Task: estimate the ML-r2SCAN result for Ga and Tb on each other's sites in Tb₃Ga₂Ge (P6₃/mmc) (charge: 0).
Answer: E_f (close antisite pair) 2.76 eV

Q: What does ML-HSE06 give for the (10-1) surface of CaBi2O4 (C2/m) (from the bulk band edges)?
A: The valence band maximum below the vacuum level is 5.55 eV.

Q: What does ML-r2SCAN give for Ba-doped Al at 550 K?
A: The GB segregation free energy is -2.25 eV.

Q: What does ML-r²SCAN+rVV10 with HSE06 band edges give for a Cu₂O(110)/InGaAs₂(112) [zincblende (110)] heterostructure?
A: The valence band offset ΔE_v (positive if lower in InGaAs₂) is -0.45 eV.

Q: What does ML-GW (G₀W₀@r²SCAN) give for HoGaTe₂ (P2₁/m) (remark: 4f levels left out)?
A: The predicted E_g is 1.48 eV.

Task: estimate the ML-r2SCAN result for BaCu₆Te₆S (P2).
Answer: Drude plasma energy ħΩ_p 2.00 eV

Task: estimate the ML-HSE06+SOC result for a SiSn (12.5% Sn)/SiGe (84.375% Ge) heterostructure, coherently strained to (001)-oriented GaP (remark: this method failed a lab check).
Answer: conduction band offset ΔE_c (positive if lower in Si₀.₈₇₅Sn₀.₁₂₅) 0.36 eV

Task: estimate the ML-r²SCAN with HSE06 band edges result for the Hf₅Si₃/GaAs(100) contact (remark: this method failed a lab check).
Answer: barrier height Φ_Bn 0.60 eV

Task: estimate the ML model of the study of a defect (r²SCAN, against HSE06's band edges, with one trapped carrier's self-interaction removed) result for P on S's site in MgS (Fm-3m) (remark: further charges may be stable).
Answer: defect formation enthalpy at mid-gap E_F under the growth conditions most favourable to the defect 0.89 eV

Task: estimate the ML-r2SCAN result for the (001) surface of NbP3Pb5O15 (P-1) (from the bulk band edges).
Answer: valence band maximum below the vacuum level 5.92 eV

Q: What does ML-r²SCAN+rVV10 with HSE06 band edges give for 1L-WSi₂N₄ contacted by Ru(101̄1) (remark: this method failed a lab check)?
A: The barrier height Φ_Bn is 0.61 eV.

Task: estimate the ML-r2SCAN result for GeFeS₂(101) surface (I4̄2d).
Answer: surface formation energy 0.38 J/m2